Estimates, from a fitted model

# ML-estimated thermal conductivity [W/mK]; ML-estimated bulk modulus [GPa]; ML-estimated volume per atom V₀ [Å³]
Cd2.8Ga0.2O4: 3.21 129 13.61
Fe2SeO4: 2.74 88 12.54
Ba15MnZnS12Se5: 1.13 46.5 30.5
RhBr3: 1.96 23.5 25.5
Pm2Se3: 1.39 76 25.4
Cu2Cd0.03Zn0.97SnSe4: 3.41 61 23.0
orthorhombic TbAlS3 (Pnma, no. 62): 1.42 84 20.0
orthorhombic Na2SiTe3 (Cmc21, no. 36): 0.73 19.4 31.5
BaAgP4O12: 1.83 47.0 13.94
K7Cu6F19: 2.57 53 13.64
La2Mn0.118Os2.831: 1.91 121 21.5
LiY0.8Lu0.2F4: 4.51 83 11.87
OTeS: 2.00 24.6 21.1
In0.69Yb1.31Si2O7: 3.96 153 12.29
Be0.95Cd0.05O: 23.3 180 7.80
ordered Zn0.25Cd0.5Hg0.25Se: 1.18 53 26.7
HfPS3: 3.10 29.5 22.2
Cs2LiCl3: 0.62 18.6 31.1
trigonal cesium arsenic bromide (Cs3As2Br9) (P-3m1, no. 164): 0.355 13.1 35.6
BaCa2P2: 3.34 39.3 30.5
Cu3Ir2O7: 10.8 203 10.83
Ge0.31Sn0.69S: 0.95 37.4 23.3
lithium aluminum disulfide (LiAlS2): 10.4 50 19.69
CrSnTe3: 1.20 33.2 28.8